Estimates, from a fitted model

Columns: ML-estimated bulk modulus [gigapascals]; ML-estimated volume per atom [Å³]
Bi₂Mn₂Sr | 37.1 29.5
OsO | 309 11.06
TbO₆ | 26.0 14.51
Al₁.₀₂Fe₀.₁₆₆₈Ni₀.₆₆₇₂Cu₀.₁₄₆ | 151 12.43
Cr₄GaLiO₈ | 189 10.02
Tm₁₄.₉₉Ho₀.₀₁S₂₂ | 78 23.5
RhDyO₃ | 200 11.38
V₅InSe₈ | 76 19.94
PdK₂Br₆ | 16.2 30.1
ScNi2Mg2N | 119 14.02
NdCs₃SeS₂ | 20.4 37.8
Ni₂ZrCO₂ | 189 10.78
Fe2.55Ti0.45O4 | 171 10.67
Ti2CrH5 | 127 7.38
EuB2C2 (P4/mbm) | 109 11.30
Os₄YGe₁₂ | 149 16.89